# Machine-learning estimates for possibly hypothetical materials (not first-principles results)

With ML-r²SCAN+rVV10 and r²SCAN, we obtain for MgZnTe₂ (Amm2) a maximum shear piezoelectric coefficient d of 3.5 pC/N.
With ML-r²SCAN+rVV10 and r²SCAN, we obtain for Tl₂CdSiSe₄ (I-42m) a maximum shear piezoelectric coefficient d of 36 pC/N.
Calculations on MgBe₂O₃ (Cc) with ML-DFT (r2SCAN) yield a maximum shear piezoelectric coefficient d of 3.9 pC/N.
Calculations on K₂W₃O₉(TeO₃) (P312) with ML-DFT (r2SCAN) yield a maximum shear piezoelectric coefficient d of 29.0 pC/N.
With ML-DFT (r2SCAN), we obtain for InSiSbO6 (P42nm) a maximum shear piezoelectric coefficient d of 1.36 pC/N.
Calculations on Hf₂W₂O₅F₁₀ (P1) with ML-r²SCAN+U+rVV10 and HSE06 yield a maximum shear piezoelectric coefficient d of 9.5 pC/N.
With ML-DFT (r2SCAN), we obtain for Cu₂MgSiSe₄ (Pmn2₁) a maximum shear piezoelectric coefficient d of 5.2 pC/N.
Calculations on U₃Sb₂AsO₁₂ (Cm) with ML-DFT (r2SCAN) yield a maximum shear piezoelectric coefficient d of 20.8 pC/N.
Calculations on IOCl₃ (P2₁2₁2₁) with ML-r²SCAN+rVV10 and r²SCAN yield a maximum shear piezoelectric coefficient d of 17.4 pC/N.
With ML-r²SCAN+rVV10 and r²SCAN, we obtain for SrHo₂MgTe₃Se₂ (P4mm) a maximum shear piezoelectric coefficient d of 7.3 pC/N.
Calculations on Mg2ZnCdSe4 (P-4m2) with ML-r²SCAN+rVV10 and r²SCAN yield a maximum shear piezoelectric coefficient d of 8.2 pC/N.
Calculations on LuCdAsSe (P3m1) with ML-r²SCAN+rVV10 and r²SCAN yield a maximum shear piezoelectric coefficient d of 12.4 pC/N.
With ML-DFT (r2SCAN), we obtain for La₃Cu₃Sb₄ (I-43d) a maximum shear piezoelectric coefficient d of 8.4 pC/N.
Calculations on CuY3O8 (Cm) with ML-PBEsol+U yield a maximum shear piezoelectric coefficient d of 15.4 pC/N.
With ML-DFT (r2SCAN), we obtain for Na₄CaZn₃Cd₂Ge₂S₁₂ (I-4) a maximum shear piezoelectric coefficient d of 30.1 pC/N.
With ML-r²SCAN+rVV10 and r²SCAN, we obtain for KAg₂TaS₄ (Ama2) a maximum shear piezoelectric coefficient d of 27.4 pC/N.
Calculations on CaBiSn(AsO4)3 (R3c) with ML-r²SCAN+U and HSE06 yield a maximum shear piezoelectric coefficient d of 6.9 pC/N.
With ML-r²SCAN+rVV10 and r²SCAN, we obtain for AuSbS₃ (P31m) a maximum shear piezoelectric coefficient d of 25.5 pC/N.
Calculations on MgMnLi(PO₄)₃ (Cc) with ML-PBEsol+U yield a maximum shear piezoelectric coefficient d of 2.15 pC/N.
Calculations on CaFeSi(PO4)3 (R3c) with ML-r²SCAN+U and HSE06 yield a maximum shear piezoelectric coefficient d of 1.31 pC/N.
Calculations on HgGa₄P₄Te (R3m) with ML-DFT (r2SCAN) yield a maximum shear piezoelectric coefficient d of 6.8 pC/N.
Calculations on Li2CaTiO4 (I-42m) with ML-DFT (r2SCAN) yield a maximum shear piezoelectric coefficient d of 40 pC/N.
Calculations on TiTaO₄ (I4₁md) with ML-PBEsol+U yield a maximum shear piezoelectric coefficient d of 3.5 pC/N.
With ML-DFT (r2SCAN), we obtain for CaSbO₂N (Pmc2₁) a maximum shear piezoelectric coefficient d of 9.8 pC/N.
With ML-DFT (r2SCAN), we obtain for CaAsCd (C2) a maximum shear piezoelectric coefficient d of 16.6 pC/N.
With ML-DFT (r2SCAN), we obtain for Ca₃Sn₂O₇ (Ima2) a maximum shear piezoelectric coefficient d of 6.1 pC/N.
Calculations on CaGaGeN3 (Pm) with ML-DFT (r2SCAN) yield a maximum shear piezoelectric coefficient d of 11.3 pC/N.
With ML-DFT (r2SCAN), we obtain for Sc₄Ge₃O₁₂ (P1) a maximum shear piezoelectric coefficient d of 9.8 pC/N.
With ML-r²SCAN+rVV10 and r²SCAN, we obtain for TmAgSe₂ (P-42₁m) a maximum shear piezoelectric coefficient d of 9.8 pC/N.
Calculations on K₂O₃ (Cmc2₁) with ML-r²SCAN+rVV10 and r²SCAN yield a maximum shear piezoelectric coefficient d of 14.3 pC/N.
Calculations on Si19Te8 (R3c) with ML-r²SCAN+rVV10 and r²SCAN yield a maximum shear piezoelectric coefficient d of 6.2 pC/N.
Calculations on Sr₃Te₂Se (Cc) with ML-r²SCAN+rVV10 and r²SCAN yield a maximum shear piezoelectric coefficient d of 10.7 pC/N.